Surrogate-model predictions

| Compound | Theory | Remark | Work of separation [J/m²] |
|---|---|---|---|
| cubic UO3 (110) on a cubic InAs (110) substrate | ML-r2SCAN+rVV10 | - | 0.85 |
| Pm-3m LiTl(110) on F-43m SiC(110) | ML-r2SCAN+rVV10 | this method failed a lab check: work of separation | 1.74 |
| monoclinic HfSe3 (001) on a rhombohedral ZnPdF6 (0001) substrate | ML-r2SCAN+rVV10 | - | 0.36 |
| cubic NbO (100) on a cubic Ba2MgWO6 (100) substrate | ML-r2SCAN+rVV10 | this method failed a lab check: work of separation | 4.13 |
| hexagonal NbB2 (0001) on an orthorhombic Pt2Ge3 (100) substrate | ML-r2SCAN+rVV10 | - | 3.97 |
| Zr(0001) on TaN(10−11) (ε-TaN structure) | ML-r2SCAN+rVV10 | this method has passed no lab check, and failed one on pairs that react | 4.38 |
| Im-3m Na(111) on P63/mmc Mg(10-11) | ML-r2SCAN+rVV10 | - | 0.73 |
| hexagonal YSi2 (11-20) on a cubic Nb (111) substrate | ML-r2SCAN+rVV10 | - | 3.1 |